Calculated results with some random noise added

approximate r2SCAN run on GaP (F-43m), Se_P + V_P complex in charge state -2, zinc-blende finished: activation energy for migration (in all three dimensions) = 2.97 eV
approximate r2SCAN run on monoclinic HfO2, vacancy-assisted Al on Hf sites (with V_Hf), q = -5 (remark: The guest and the vacancy have formal charges of one sign, so they may repel, and be kept together only by the definition) finished: migration barrier (along [0 0 1]) = 2 eV
approximate r2SCAN run on ZnSe, Si on interstitial sites [+2], zinc-blende finished: energy barrier for diffusion (excluding formation) (in all three dimensions) = 0.5 eV
approximate r2SCAN run on ZnTe, interstitial Li atoms in charge state +1, zinc-blende finished: migration barrier (in all three dimensions) = 0.19 eV
approximate HSE06 run on 4H-SiC, Fe in interstitial configuration with charge +2 (remark: At the highest saddle the closed shell isn't the lowest electronic state; If the spin changes on the way, to 4 unpaired electrons, the barrier in r2SCAN could be as low as 2.48 eV; If the spin changes on the way, to 4 unpaired electrons, the barrier in HSE06 could be as low as 2.27 eV; If the spin changes on the way, to 2 unpaired electrons, the barrier in r2SCAN in the smaller cell could be as low as 2.63 eV) finished: hopping barrier for long-range diffusion (within the (0 0 1) plane) = 3.3 eV